# Estimates from a network trained on simulations for materials that may not exist (not calculations)

Ca3PdSn5O14 (space group P321) by ML-r²SCAN -> highest electromechanical coupling constant K² (thickness mode) 0.09 %
Sr₄OCl₆ (space group No. 186) by ML-r2SCAN+rVV10 and r2SCAN -> highest electromechanical coupling constant K² (thickness mode) 0.99 %
GdPtTaO₆ (space group No. 149) by ML-r²SCAN -> highest electromechanical coupling constant K² (thickness mode) 0.28 %
YPdSb (space group No. 216) by ML-r²SCAN -> highest electromechanical coupling constant K² (thickness mode) 0.48 %
AgIn₃As₂Te₂ (space group No. 115) by ML-r2SCAN+rVV10 and r2SCAN -> highest electromechanical coupling constant K² (thickness mode) 0.00 %
BaAl2SiAg4Te4Se4 (space group P1) by ML-r²SCAN -> highest electromechanical coupling constant K² (thickness mode) 1.86 %
MgGaAsS (space group No. 160) by ML-r²SCAN -> highest electromechanical coupling constant K² (thickness mode) 0.45 %
Ag₂PCS₄ (space group No. 82) by ML-r²SCAN -> highest electromechanical coupling constant K² (thickness mode) 1.06 %
NiCoSb₄O₁₂ (space group No. 1) by ML-r2SCAN+U and HSE06 -> highest electromechanical coupling constant K² (thickness mode) 0.06 %
Sc2SiSe5 (space group Cmc21) by ML-r²SCAN -> highest electromechanical coupling constant K² (thickness mode) 0.44 %
In₂HfO₅ (space group No. 4) by ML-r²SCAN -> highest electromechanical coupling constant K² (thickness mode) 0.58 %
Ti₂Pd₂GaBi (space group No. 122) by ML-r²SCAN -> highest electromechanical coupling constant K² (thickness mode) 0.13 %
Ag₂MgGeSe₄ (space group No. 4) by ML-r²SCAN -> highest electromechanical coupling constant K² (thickness mode) 1.17 %
Ca₄Al₃InGe₂O₁₄ (space group No. 113) by ML-r²SCAN -> highest electromechanical coupling constant K² (thickness mode) 0.29 %
Ni₂GeB₂O₇ (space group No. 113) by ML-r²SCAN -> highest electromechanical coupling constant K² (thickness mode) 0.11 %
Mg2SnAs2Se (space group I-4m2) by ML-r2SCAN+rVV10 and r2SCAN -> highest electromechanical coupling constant K² (thickness mode) 0.27 %